Estimated by a model fitted to DFT

* wurtzite GaN, Ba_Ga-N_i complex: ML-predicted HSE06 binding energy of the +2 complex 1.55 eV
* tungstenite (WS2) (space group P63/mmc), nearest-neighbour pair of a vacant W site and one Se atom in place of a host S atom: ML-predicted HSE06 fixed-charge binding energy for Se_S(0) + v_W(-1) → Se_S–v_W(-1) 0.19 eV
* cubic Sc2O3 (space group Ia-3), single P atom replacing O paired with the B-on-Sc substitution at nearest-neighbour distance: ML-estimated HSE06 reaction energy gain for B_Sc(0) + P_O(+7) → B_Sc–P_O(+7) 3.11 eV
* monoclinic ZrO2 (space group P21/c), one Mg atom in place of a host Zr atom directly beside the Nb_Zr substitutional defect: estimated HSE06 binding energy, neutral complex from neutral partners 2.46 eV
* monoclinic HfO2 (space group P21/c), Lu_Hf-Na_i complex: ML-estimated HSE06 binding energy for Lu_Hf(0) + Na_i(+1) → Lu_Hf–Na_i(+1) 0.13 eV
* β-Ga2O3 (space group C2/m), nearest-neighbour pair of a single Ga vacancy and the O interstitial: ML-HSE06 energy gain upon v_Ga(-1) + O_i(+1) → v_Ga–O_i(0) 2.28 eV
* hexagonal La2O3, Cr interstitial in the first coordination shell of Be at an interstitial site: estimated HSE06 binding energy (positive if they attract) (Be_i(0) + Cr_i(-1) → Be_i–Cr_i(-1)) 0.45 eV
* wurtzite AlN, Nb_Al substitution beside C in place of one N atom: ML-predicted HSE06 binding energy of the pair in charge state +2 0.39 eV
* diamond cubic Si, nearest-neighbour pair of a single Fe interstitial and a single Cu interstitial: surrogate HSE06 binding energy (attraction positive) for Cu_i(+1) + Fe_i(+1) → Cu_i–Fe_i(+2) -0.13 eV
* zinc-blende ZnSe, Zr_Zn substitutional defect immediately neighbouring an empty Se lattice site: estimated HSE06 binding energy of the pair in charge state 0 1.47 eV
* HfZrO4 (space group Pc), Zr vacancy as a nearest neighbour of Mg substituting for Hf, an ordered alloy: surrogate HSE06 binding energy (positive if they attract) (Mg_Hf(0) + v_Zr(0) → Mg_Hf–v_Zr(0)) 1.54 eV
* α-quartz SiO2, substitutional Li on the Si site directly beside substitutional Zr on the Si site: ML-estimated HSE06 charge-conserving binding energy for Li_Si(0) + Zr_Si(0) → Li_Si–Zr_Si(0) 1.69 eV
* rock-salt MgO, single Mg vacancy in the first coordination shell of a vacancy on the Mg sublattice: ML-HSE06 binding energy (positive if they attract) (v_Mg(-1) + v_Mg(-1) → v_Mg–v_Mg(-2)) 0.85 eV
* tetragonal SnO, Al on Sn's site next to Zr on Sn's site: ML-estimated HSE06 equilibrium binding energy at the conduction band's bottom 0.04 eV
* wurtzite ZnO, Ga at an O site next to Li replacing a Zn atom: ML-estimated HSE06 fixed-charge binding energy (q = +2) 2.55 eV
* CaF2 (space group Fm-3m), H_i defect as a nearest neighbour of Zr occupying one Ca site: surrogate HSE06 complex binding energy for total charge -1 0.5 eV
* zinc-blende ZnS (space group F-43m), B substituting for Zn and the Cu interstitial on neighbouring sites: estimated HSE06 charge-conserving binding energy for B_Zn(+1) + Cu_i(-1) → B_Zn–Cu_i(0) 1.53 eV
* Cu2O (space group Pn-3m), hafnium at a copper site beside substitutional chlorine on the oxygen sublattice: ML-HSE06 Fermi-level-dependent binding energy at mid-gap 0.32 eV
* bixbyite In2O3, first-neighbour pair formed by substitutional Ba on the In site and the Ge_In substitutional defect: ML-predicted HSE06 binding energy (positive if they attract) (Ba_In(-1) + Ge_In(+1) → Ba_In–Ge_In(0)) 0.74 eV
* InGaZnO4 (space group P2/m), complex of Mg at a Ga site and Si at a Ga site, an ordered alloy: ML-estimated HSE06 binding energy (positive if they attract) (Mg_Ga(-1) + Si_Ga(+1) → Mg_Ga–Si_Ga(0)) 0.5 eV
* corundum (Al2O3), Hf_Al-N_i pair: surrogate HSE06 reaction energy gain for Hf_Al(-1) + N_i(-1) → Hf_Al–N_i(-2) 0.86 eV
* zinc-blende AlAs, N on As's site next to Si on Al's site: surrogate HSE06 pair binding energy at total charge -1 0.51 eV
* bixbyite Y2O3, Se substituting for O and substitutional Ca on the Y site on neighbouring sites: estimated HSE06 binding energy for all-neutral constituents 1.56 eV
* ceria (CeO2) (space group Fm-3m), Ge on Ce's site next to Si on Ce's site: ML-estimated HSE06 binding energy of the neutral pair 0.44 eV